At the ML-r²SCAN level, La2Zn2InGa3Fe2 (space group Cm) shows a predicted electronic band gap of 0.00 eV.

According to ML-r²SCAN, CaFe₂GeSe (space group Cmcm, No. 63) has a predicted electronic band gap of 0.00 eV.

At the ML-r2SCAN+rVV10 level, TlSbPo₂ (space group P6₃/mmc, No. 194) shows a predicted electronic band gap of 0.00 eV.

At the ML-r²SCAN level, TiMnOs₆B₁₆ (space group Amm2, No. 38) shows a predicted electronic band gap of 0.00 eV.

According to ML-r2SCAN+rVV10, Hg(HF2)F·H2O (space group P21/m) has a predicted electronic band gap of 2.85 eV.

At the ML-r²SCAN level, SnTi₅Ag₄ (space group P4/mmm, No. 123) shows a predicted electronic band gap of 0.00 eV.

According to ML-r2SCAN+rVV10, Na₂In₃B₃O₁₀ (space group P-1, No. 2) has a predicted electronic band gap of 3.27 eV.

According to ML-r²SCAN, AlTi₄Se₈ (space group F-43m, No. 216) has a predicted electronic band gap of 0.05 eV.

At the ML-r2SCAN+rVV10 level, Ti3P2S8 (space group P-3m1) shows a predicted electronic band gap of 0.00 eV.

At the ML-r²SCAN level, CsKGa2H8 (space group R-3m) shows a predicted electronic band gap of 5.33 eV.

According to ML-r2SCAN+rVV10, LaC₃₅N₂ (space group Cm, No. 8) has a predicted electronic band gap of 0.00 eV.

According to ML-r²SCAN, La₁₄InSn (space group P4/mmm, No. 123) has a predicted electronic band gap of 0.00 eV.